Approximate values from a learned model for possibly hypothetical materials (not calculations):

ML-r2SCAN+rVV10 run on C22H36N6NiO2S4 [P-1] finished: electron effective mass = 14.5 m_0
ML-DFT-r2SCAN run on C34H31NO2 [P1], at T = 300 K finished: lattice contribution to thermal conductivity in the isotopically pure limit = 1.40 W/(m K)
ML-DFT-r2SCAN run on hafnium niobium carbide (HfNb5C4) [C2/m], (010) facet finished: E_vac − E_F = 3.51 eV
ML-r2SCAN+rVV10 run on La4AgSnBi2Se3 [P-3] finished: enthalpy of formation = -1.49 eV per atom
ML-r2SCAN+rVV10 run on palladium oxide (PdO2) [C2/m] finished: estimated band gap E_g = 0.81 eV
ML-DFT-r2SCAN run on HfTi2Au3 [C2/m] finished: bulk resistivity at room temperature = 69 μΩ·cm
ML-r2SCAN+rVV10 run on C13H16B2S [P-1] finished: hole eff. mass = 6.9 m_0
ML-r2SCAN+rVV10 run on non-crystalline P17Sb61Te22 (remark: a learned potential made the glass) finished: elastic modulus = 29.3 GPa
ML-DFT-r2SCAN run on barium gadolinium telluride (BaGdTe2) [P6_3/mmc], (10-10) facet finished: E_vac − E_F = 2.75 eV
ML-DFT-r2SCAN run on a-Fe82P6Y12 (remark: a learned potential made the glass; the modulus is about 15% above a fully relaxed glass's) finished: elastic modulus = 110 GPa
ML-DFT-HSE06 run on iron vanadium oxide (FeVO4) [Cmmm] finished: electronic dielectric constant = 7.55
ML-HSE06 + SOC run on GaAs0.125P0.875/In0.3125Al0.6875As0.625P0.375 on GaAs(001) (remark: this method failed a lab check) finished: conduction-band edge of In0.3125Al0.6875As0.625P0.375 above that of GaAs0.125P0.875 = 0.09 eV
ML-r2SCAN with hybrid band edges run on 1L-MoS2 channel with an a-Pr0.5Ti0.5O1.07N0.46 dielectric (remark: a learned potential made the glass; this method failed a lab check; 4f levels left out) finished: CBO (Pr0.5Ti0.5O1.07N0.46 minus MoS2) = 2.23 eV
an ML model of a dielectric-dependent hybrid + SOC run on NaNbO3/PbTiO3 heterostructure (substrate: GdScO3(001)) (remark: this method failed a lab check) finished: conduction-band edge of PbTiO3 above that of NaNbO3 = 0.22 eV
ML-r2SCAN+rVV10 with HSE06 band edges run on LaInO3 (100)–Cu (111) interface finished: n-type Schottky barrier = 1.58 eV
ML-r2SCAN+rVV10 run on BiGaBr4 [I41/amd], (001) surface finished: E_vac − E_VBM = 6.52 eV
ML-DFT-r2SCAN run on SnP3O9 [P312] finished: hole eff. mass = 7.3 m_0
ML-r2SCAN+rVV10 run on BaWO4 (001)/RuP2 (010) junction (remark: this method failed a lab check) finished: W_sep = 0.58 J/m2
ML-DFT-r2SCAN run on a-ZrO2 with an Au3Pt overlayer (remark: a learned potential made the glass) finished: unrelaxed W_ad = 0.69 J/m2
ML-DFT-r2SCAN run on V2Bi2CO6 [R3] finished: electron effective mass = 1.81 m_0
ML-DFT-r2SCAN run on CoMoC2O4N2H8 (100) [P2_1/c] finished: E_vac − E_VBM = 4.38 eV
ML-DFT-r2SCAN run on Ga in Co at 650 K finished: free energy of grain boundary segregation = -0.20 eV
ML-DFT-HSE06 run on cobalt chromium fluoride (CoCrF6) [P-1] finished: electronic dielectric constant = 2.91
ML-r2SCAN+rVV10 run on non-crystalline P0.93Sn0.07O2.465 (remark: a learned potential made the glass) finished: elastic modulus = 56 GPa